Machine-learning estimates, not calculations

At the ML-predicted r2SCAN+rVV10 level, Fm-3m Pd(100) on Pm-3m VTc(110) shows a work of separation W_sep of 4.92 J/m². According to ML-predicted r2SCAN+rVV10, Fd-3m Bi2Ir2O7(110) on Pm-3m FeCo(110) has a work of separation W_sep of 3.01 J/m². According to ML-predicted r2SCAN+rVV10, bcc W (110)/cubic RhSi (100) has a work of separation W_sep of 4.38 J/m². At the ML-predicted r2SCAN+rVV10 level, Pm-3m NbO(110) on I4/mmm Ba2ZnN2(110) (remark: this method failed a lab check: work of separation) shows a work of separation W_sep of 1.66 J/m². According to ML-predicted r2SCAN+rVV10, tetragonal AlInP2 (100) [zincblende (110)]/matlockite-type PbBrF (001) has a work of separation W_sep of 0.24 J/m². At the ML-predicted r2SCAN+rVV10 level, the LaInO3 (010)–Na (110) interface (remark: this method failed a lab check: a work of adhesion's change between two substrates) shows a work of separation W_sep of 2.48 J/m². According to ML-predicted r2SCAN+rVV10, cubic TaC (100)/rhombohedral SnSb2Te4 (0001) (remark: this method failed a lab check: work of separation) has a work of separation W_sep of 0.68 J/m². According to ML-predicted r2SCAN+rVV10, orthorhombic Cr3C2 (001)/chalcopyrite CaGeN2 (001) (remark: this method failed a lab check: work of separation) has a work of separation W_sep of 3.77 J/m².